monolayer BiOI supported on Ta(110) by ML-r2SCAN+rVV10 with HSE06 band edges (remark: this method failed a lab check) → electron barrier -0.6 eV
monolayer SnS supported on Ru(10-11) by ML-r2SCAN+rVV10 with HSE06 band edges (remark: this method failed a lab check) → electron barrier 0.7 eV
monolayer SnO supported on Td-MoTe2 by ML-r2SCAN+rVV10 with HSE06 band edges (remark: this method failed a lab check) → electron barrier 2.5 eV
monolayer BiOBr on graphite by ML-r2SCAN+rVV10 with HSE06 band edges (remark: this method failed a lab check) → electron barrier -0.2 eV
monolayer BiOCl supported on Sb(0001) by ML-r2SCAN+rVV10 with HSE06 band edges (remark: this method failed a lab check) → electron barrier 0.0 eV
monolayer HfS2 supported on VN(100) by ML-r2SCAN+rVV10 with HSE06 band edges (remark: this method failed a lab check) → electron barrier 0.3 eV
monolayer MoSSe (S side down) supported on Pb(100) by ML-r2SCAN+rVV10 with HSE06 band edges (remark: this method failed a lab check) → electron barrier 0.3 eV
monolayer ZrNCl supported on Ga(010) by ML-r2SCAN+rVV10 with HSE06 band edges (remark: this method failed a lab check) → electron barrier 0.2 eV